A fitted model's guesses (not simulated directly):

Task: estimate the ML-r2SCAN meta-GGA result for LiMgAsO4 (space group Pna2_1, #33).
Answer: CBM effective mass 0.51 m_e

Task: estimate the ML-r2SCAN, without spin-orbit coupling, over all directions result for SrIn2S4 (space group Cmcm, #63).
Answer: CBM effective mass 0.264 m_e

Task: estimate the ML-r2SCAN meta-GGA result for Cd2VN3 (space group Cmce, #64).
Answer: CBM effective mass 0.74 m_e

Q: What does ML-r2SCAN+U give for Nb2VMo3F18 (space group Cc, #9)?
A: The CBM effective mass is 21.5 m_e.

Task: estimate the ML-r2SCAN+U+rVV10 result for CsCr3O8 (space group P-3m1, #164).
Answer: CBM effective mass 5.2 m_e

Task: estimate the ML-r2SCAN meta-GGA result for Ag2Bi2ZrO6 (space group C2/m, #12).
Answer: CBM effective mass 0.57 m_e

Q: What does ML-r2SCAN meta-GGA give for Tm2OS2 (space group P2_1/c, #14)?
A: The CBM effective mass is 2.54 m_e.

Q: What does ML-r2SCAN+rVV10 give for C6H4BrFS (space group P21/c)?
A: The CBM effective mass is 4.2 m_e.

Q: What does ML-r2SCAN+rVV10 give for Li2HgCl4 (space group I-4, #82)?
A: The CBM effective mass is 0.61 m_e.

Q: What does ML-r2SCAN+rVV10, without spin-orbit coupling give for Mg9As3I4Br2Cl3 (space group Pc, #7)?
A: The CBM effective mass is 0.34 m_e.

Task: estimate the ML-r2SCAN+U result for Sr6TiSn2O12 (space group P1).
Answer: CBM effective mass 1.67 m_e

Task: estimate the ML-r2SCAN+rVV10 result for K3TlSnS4 (space group P-43n, #218).
Answer: CBM effective mass 1.23 m_e

Task: estimate the ML-r2SCAN meta-GGA result for Ca2BeZn3P4 (space group C2/m).
Answer: CBM effective mass 0.44 m_e

Q: What does ML-r2SCAN meta-GGA give for LaMgB5O10 (space group P2_1/c, #14)?
A: The CBM effective mass is 33 m_e.

Q: What does ML-r2SCAN meta-GGA give for LiCuPaS3 (space group C2, #5)?
A: The CBM effective mass is 6.6 m_e.

Q: What does ML-r2SCAN+rVV10 give for PdGeSeO2 (space group C2/m)?
A: The CBM effective mass is 0.61 m_e.

Q: What does ML-r2SCAN+U give for Rb4CaMn3F12 (space group Im-3m, #229)?
A: The CBM effective mass is 0.51 m_e.

Q: What does ML-r2SCAN meta-GGA give for Nd8O9Se3 (space group C2/m, #12)?
A: The CBM effective mass is 0.85 m_e.

Task: estimate the ML-r2SCAN meta-GGA result for La2AlN3 (space group C2/c, #15).
Answer: CBM effective mass 1.16 m_e

Task: estimate the ML-r2SCAN+rVV10 result for Cs2LaSnBiS5 (space group P1).
Answer: CBM effective mass 0.54 m_e

Task: estimate the ML-r2SCAN meta-GGA result for Zr2TiO6 (space group P-31m, #162).
Answer: CBM effective mass 2.00 m_e

Q: What does ML-r2SCAN+rVV10 give for C12H17N3O2S (space group Pc)?
A: The CBM effective mass is 6.3 m_e.

Q: What does ML-r2SCAN+U give for Li3NiMn3O8 (space group P-1, #2)?
A: The CBM effective mass is 1.63 m_e.

Q: What does ML-r2SCAN+rVV10 give for Li2ZnGe2S6 (space group Fdd2)?
A: The CBM effective mass is 1.11 m_e.

Q: What does ML-r2SCAN+U give for MnIn8Pb3O16 (space group P-1, #2)?
A: The CBM effective mass is 0.40 m_e.

Q: What does ML-r2SCAN+rVV10 give for CsCl5 (space group C2/m)?
A: The CBM effective mass is 1.18 m_e.

Task: estimate the ML-HSE06 with spin-orbit coupling where it matters, over all directions result for AlGaSeS2 (space group C2/m, #12).
Answer: CBM effective mass 0.42 m_e

Task: estimate the ML-r2SCAN+rVV10 result for PuHCl2 (space group R3m, #160).
Answer: CBM effective mass 17.9 m_e

Task: estimate the ML-r2SCAN+rVV10 result for KNaGa2Te4 (space group P1, #1).
Answer: CBM effective mass 0.49 m_e

Q: What does ML-r2SCAN meta-GGA give for Li2Ca4SiTe3 (space group Pmmn)?
A: The CBM effective mass is 0.46 m_e.

Task: estimate the ML-r2SCAN+rVV10 result for Cs2NaErBr6 (space group P-1).
Answer: CBM effective mass 1.37 m_e

Q: What does ML-HSE06 hybrid DFT give for La2CuGeO6 (space group P2_1/c, #14)?
A: The CBM effective mass is 2.16 m_e.